# Properties predicted by machine learning for possibly hypothetical materials

When SrMgSi₂O₆ in C2/c, No. 15 is calculated with ML-PBEsol+U, the electronic permittivity is 2.99.